Machine-learning estimates, not calculations

ML-predicted HSE06 run on zinc-blende SiC, first-neighbour pair formed by F at an interstitial site and one Sb atom in place of a host C atom finished: binding energy evaluated at the conduction band's bottom = 0.87 eV
surrogate HSE06 run on diamond cubic Si, interstitial H next to interstitial Ni (remark: shallow levels aren't counted) finished: thermodynamic +1/-1 level above the valence band = 0.63 eV